Output of a DFT surrogate for materials that may not exist

crystal; space group; system; functional; remark; result
a-Te18.4Al14.9Ta2.1O64.5; -; -; ML-r²SCAN+rVV10; a learned potential made the glass; formation energy E_f -2.02 eV/atom
Rb2HPO4; P21; Rb and H on each other's sites, charge: 0; ML-r2SCAN meta-GGA; -; antisite pair formation energy (nearby sites) 2.42 eV
PtIrCoHf; Pnma; paired Co-on-Pt and Pt-on-Co antisites, charge: 0; ML-r2SCAN meta-GGA; -; antisite pair formation energy (nearby sites) 0.31 eV
Cu2NaGe; I41/amd; -; ML-r2SCAN meta-GGA; -; resistivity ρ at 300 K 17.7 μΩ·cm
GeTe7Se8O32; P1; -; ML-r2SCAN meta-GGA; -; CBM effective mass 2.52 m_0
Al alloyed with O (T = 750 K); -; -; ML-r2SCAN meta-GGA; -; segregation free energy at grain boundaries (ΔF_seg) -0.30 eV
Sr6Hf5TiO18; C2/m; -; ML-r2SCAN meta-GGA; -; ε∞ 4.33
B4P4Cl3O14F; C2/m; -; ML-r2SCAN meta-GGA; -; hole eff. mass 11.0 m_0
Ca0.5Sr0.5SnO3/KTaO3 heterojunction on BaTiO3(001); -; -; an ML model of a dielectric-dependent hybrid+SOC; this method failed a lab check; conduction band discontinuity ΔEc (positive if higher in KTaO3) -0.42 eV
amorphous Zr43La30Hf15Si12 oxide; -; -; ML-r²SCAN+rVV10; a learned potential made the glass; formation energy E_f -3.65 eV/atom
Pm-3m TbHg(100) on Pbam PbZrO3(001); -; -; ML-r²SCAN+rVV10 with HSE06 band edges; "this method failed a lab check; 4f levels left out"; Schottky barrier Φn 0.03 eV
CrSO4·5H2O; P-1; -; ML-r²SCAN+U; without LO-TO splitting; ω_max(Γ) 3687 1/cm
Au2RuPd2FeBe2; P4/mmm; -; ML-r2SCAN meta-GGA; -; bulk modulus B0 182 GPa
In0.125Ga0.875As0.5625P0.4375/Ga0.25Al0.75As heterojunction on GaAs(001); -; -; ML-HSE06+SOC; this method failed a lab check; valence band discontinuity ΔEv (positive if higher in In0.125Ga0.875As0.5625P0.4375) 0.27 eV
Pt5Fe20Zn; Pm; -; ML-r2SCAN meta-GGA; -; Drude plasma energy ħΩ_p 4.55 eV
ordered Hf0.5Ti0.5O2; P-1; Li interstitial defect, under the most favorable growth conditions for the defect; ML-r²SCAN with HSE06 band edges; further charges may be stable; formation energy (EF = Eg/2) -0.43 eV